Neural-network predictions (not calculations).

When the interface of LaLuO$_3$ with KTaO$_3$ grown on Ba$_{0.5}$Sr$_{0.5}$ZrO$_3$(001) is calculated with an ML model of a dielectric-dependent hybrid with spin–orbit coupling (remark: this method failed a lab check), the electron barrier from LaLuO$_3$ into KTaO$_3$ is -3.2 eV.
When the interface of β-Ga$_2$O$_3$ with β-AlGaO$_3$ grown on β-Al$_{1.25}$Ga$_{0.75}$O$_3$(010) is calculated with an ML model of a dielectric-dependent hybrid with spin–orbit coupling (remark: this method failed a lab check), the electron barrier from β-Ga$_2$O$_3$ into β-AlGaO$_3$ is 1.2 eV.
We ran an ML model of a dielectric-dependent hybrid with spin–orbit coupling on β-Al1.5In0.5O3/β-Al0.75In0.25GaO3 on β-Al1.25Ga0.75O3(010) (remark: this method failed a lab check) and found that its electron barrier from β-Al$_{1.5}$In$_{0.5}$O$_3$ into β-Al$_{0.75}$In$_{0.25}$GaO$_3$ is -0.3 eV.
We ran an ML model of a dielectric-dependent hybrid with spin–orbit coupling on the interface of SrHfO$_3$ with KSb$_{0.75}$Nb$_{0.25}$O$_3$ grown on PrScO$_3$(001) (remark: this method failed a lab check) and found that its electron barrier from SrHfO$_3$ into KNb$_{0.25}$Sb$_{0.75}$O$_3$ is -3.6 eV.
We ran an ML model of a dielectric-dependent hybrid with spin–orbit coupling on the interface of Ag$_{0.5}$K$_{0.5}$TaO$_3$ with PbTiO$_3$ grown on K$_{0.5}$Na$_{0.5}$NbO$_3$(001) (remark: this method failed a lab check) and found that its electron barrier from K$_{0.5}$Ag$_{0.5}$TaO$_3$ into PbTiO$_3$ is -0.2 eV.
We ran an ML model of a dielectric-dependent hybrid with spin–orbit coupling on the interface of β-Ga$_{1.75}$In$_{0.25}$O$_3$ with β-AlGa$_{0.5}$In$_{0.5}$O$_3$ grown on β-AlGaO$_3$(010) (remark: this method failed a lab check) and found that its electron barrier from β-In$_{0.25}$Ga$_{1.75}$O$_3$ into β-AlIn$_{0.5}$Ga$_{0.5}$O$_3$ is 0.2 eV.
When BiScO3/Ba0.5Ca0.5TiO3 on SrHfO3(001) is calculated with an ML model of a dielectric-dependent hybrid with spin–orbit coupling (remark: this method failed a lab check), the electron barrier from BiScO$_3$ into Ba$_{0.5}$Ca$_{0.5}$TiO$_3$ is -0.7 eV.
We ran an ML model of a dielectric-dependent hybrid with spin–orbit coupling on β-Al0.75In0.5Ga0.75O3/β-Al0.25In0.25Ga1.5O3 on β-Al0.5In0.25Ga1.25O3(−201) (remark: this method failed a lab check) and found that its electron barrier from β-Al$_{0.75}$In$_{0.5}$Ga$_{0.75}$O$_3$ into β-Al$_{0.25}$In$_{0.25}$Ga$_{1.5}$O$_3$ is -0.1 eV.
We ran an ML model of a dielectric-dependent hybrid with spin–orbit coupling on the interface of LaLu$_{0.5}$Al$_{0.5}$O$_3$ with SrHfO$_3$ grown on AgNbO$_3$(001) (remark: this method failed a lab check) and found that its electron barrier from LaAl$_{0.5}$Lu$_{0.5}$O$_3$ into SrHfO$_3$ is -0.9 eV.
When the interface of NaSbO$_3$ with Sr$_{0.5}$Ca$_{0.5}$Sn$_{0.25}$Ti$_{0.75}$O$_3$ grown on La$_{0.5}$Y$_{0.5}$Al$_{0.25}$Lu$_{0.75}$O$_3$(001) is calculated with an ML model of a dielectric-dependent hybrid with spin–orbit coupling (remark: this method failed a lab check), the electron barrier from NaSbO$_3$ into Sr$_{0.5}$Ca$_{0.5}$Sn$_{0.25}$Ti$_{0.75}$O$_3$ is 1.6 eV.
We ran an ML model of a dielectric-dependent hybrid with spin–orbit coupling on K0.5Ag0.5NbO3/NaTa0.5Sb0.5O3 on LaAl0.75In0.25O3(001) (remark: this method failed a lab check) and found that its electron barrier from K$_{0.5}$Ag$_{0.5}$NbO$_3$ into NaTa$_{0.5}$Sb$_{0.5}$O$_3$ is 1.7 eV.
When Sr0.5Ca0.5HfO3/YAl0.75Sc0.25O3 on LaAlO3(001) is calculated with an ML model of a dielectric-dependent hybrid with spin–orbit coupling (remark: this method failed a lab check), the electron barrier from Sr$_{0.5}$Ca$_{0.5}$HfO$_3$ into YAl$_{0.75}$Sc$_{0.25}$O$_3$ is 1.0 eV.
When the interface of LaSc$_{0.25}$Ga$_{0.75}$O$_3$ with SrHfO$_3$ grown on Y$_{0.5}$Bi$_{0.5}$Al$_{0.5}$Lu$_{0.5}$O$_3$(001) is calculated with an ML model of a dielectric-dependent hybrid with spin–orbit coupling (remark: this method failed a lab check), the electron barrier from LaGa$_{0.75}$Sc$_{0.25}$O$_3$ into SrHfO$_3$ is -0.5 eV.
When the interface of KNbO$_3$ with SrTi$_{0.5}$Sn$_{0.5}$O$_3$ grown on SrTiO$_3$(001) is calculated with an ML model of a dielectric-dependent hybrid with spin–orbit coupling (remark: this method failed a lab check), the electron barrier from KNbO$_3$ into SrSn$_{0.5}$Ti$_{0.5}$O$_3$ is 2.1 eV.
We ran an ML model of a dielectric-dependent hybrid with spin–orbit coupling on the interface of CaSnO$_3$ with YLu$_{0.25}$In$_{0.75}$O$_3$ grown on SrTiO$_3$(001) (remark: this method failed a lab check) and found that its electron barrier from CaSnO$_3$ into YIn$_{0.75}$Lu$_{0.25}$O$_3$ is 1.3 eV.
We ran an ML model of a dielectric-dependent hybrid with spin–orbit coupling on the interface of PbTiO$_3$ with PbGeO$_3$ grown on KNbO$_3$(001) (remark: this method failed a lab check) and found that its electron barrier from PbTiO$_3$ into PbGeO$_3$ is -1.8 eV.
We ran an ML model of a dielectric-dependent hybrid with spin–orbit coupling on the interface of SrTi$_{0.75}$Sn$_{0.25}$O$_3$ with NaSb$_{0.5}$Ta$_{0.5}$O$_3$ grown on KTaO$_3$(001) (remark: this method failed a lab check) and found that its electron barrier from SrSn$_{0.25}$Ti$_{0.75}$O$_3$ into NaTa$_{0.5}$Sb$_{0.5}$O$_3$ is 0.6 eV.
We ran an ML model of a dielectric-dependent hybrid with spin–orbit coupling on the interface of YLuO$_3$ with SrTi$_{0.75}$Zr$_{0.25}$O$_3$ grown on SrZr$_{0.25}$Ti$_{0.75}$O$_3$(001) (remark: this method failed a lab check) and found that its electron barrier from YLuO$_3$ into SrZr$_{0.25}$Ti$_{0.75}$O$_3$ is -3.1 eV.
When the interface of KNbO$_3$ with Pb$_{0.5}$Ba$_{0.5}$SnO$_3$ grown on Ba$_{0.5}$Sr$_{0.5}$Sn$_{0.25}$Ge$_{0.75}$O$_3$(001) is calculated with an ML model of a dielectric-dependent hybrid with spin–orbit coupling (remark: this method failed a lab check), the electron barrier from KNbO$_3$ into Ba$_{0.5}$Pb$_{0.5}$SnO$_3$ is 0.4 eV.
We ran an ML model of a dielectric-dependent hybrid with spin–orbit coupling on the interface of LaY$_{0.5}$Al$_{0.5}$O$_3$ with SrHfO$_3$ grown on PbSnO$_3$(001) (remark: this method failed a lab check) and found that its electron barrier from LaAl$_{0.5}$Y$_{0.5}$O$_3$ into SrHfO$_3$ is -0.7 eV.
We ran an ML model of a dielectric-dependent hybrid with spin–orbit coupling on the interface of LaScO$_3$ with SrSnO$_3$ grown on BiScO$_3$(001) (remark: this method failed a lab check) and found that its electron barrier from LaScO$_3$ into SrSnO$_3$ is -2.6 eV.
We ran an ML model of a dielectric-dependent hybrid with spin–orbit coupling on the interface of CaSnO$_3$ with CaSn$_{0.75}$Hf$_{0.25}$O$_3$ grown on NdGaO$_3$(001) (remark: this method failed a lab check) and found that its electron barrier from CaSnO$_3$ into CaHf$_{0.25}$Sn$_{0.75}$O$_3$ is 0.7 eV.
We ran an ML model of a dielectric-dependent hybrid with spin–orbit coupling on the interface of YGaO$_3$ with YScO$_3$ grown on KTaO$_3$(001) (remark: this method failed a lab check) and found that its electron barrier from YGaO$_3$ into YScO$_3$ is 1.1 eV.
When the interface of SrGeO$_3$ with CaTi$_{0.5}$Hf$_{0.5}$O$_3$ grown on SrTiO$_3$(001) is calculated with an ML model of a dielectric-dependent hybrid with spin–orbit coupling (remark: this method failed a lab check), the electron barrier from SrGeO$_3$ into CaHf$_{0.5}$Ti$_{0.5}$O$_3$ is 2.6 eV.